* tetragonal Ru2NiZrB (space group P4/mmm, no. 123): ML-r2SCAN elastic stiffness constant C66 105 GPa
* tetragonal PtGaMn6 (space group P4/mmm, no. 123): ML-r2SCAN elastic stiffness constant C66 92 GPa
* tetragonal Pd5HfGe (space group P4/mmm, no. 123): ML-r2SCAN elastic stiffness constant C66 89 GPa
* LaGd2BeGaHgO8 (space group P4/mbm): ML-r2SCAN elastic stiffness constant C66 66 GPa